Approximate values: calculated results with some random noise added.

In the approximate r2SCAN+rVV10 with HSE06 band edges description of a film of cubic TiRu(110) on antiperovskite Sr₃BiN(110) (remark: this method failed a lab check: a barrier's change between two metals on one substrate), the n-SBH is about 0.6 eV.
In approximate r2SCAN with HSE06 band edges, the p-SBH associated with Pd3B on AlGaN2(10-10) (remark: this method failed its lab check) is about 1.71 eV.
What does approximate r²SCAN give for the ΔE_seg (Al₀.₂₅Ga₀.₇₅N bulk → interface) of substitutional Se on the N site at the Al₀.₂₅Ga₀.₇₅N/GaN(0001) interface (2.85×10¹⁴ cm⁻²)? about -0.21 eV.
Estimated work of separation for trigonal HfS₂(0001) covered by cubic GeTe(111) (approximate r2SCAN+rVV10): about 0.05 J/m^2.
Evaluating the lowest site segregation energy ΔE_seg for Ag in the Ru matrix (T = 550 K) with approximate r²SCAN gives about -1.2 eV.
The predicted E_b (solute–vacancy, positive = attractive) for diffusion of the Zn_Nb-V_Nb complex in Nb, using approximate r²SCAN, is about 0.29 eV.
The ΔE_seg (In₀.₅Al₀.₅As bulk → interface) obtained with approximate HSE for In₀.₅Al₀.₅As on In₀.₅Ga₀.₅As(001) with F incorporated interstitially at the interface (1.44×10¹⁴ cm⁻²) is -0.1 eV.
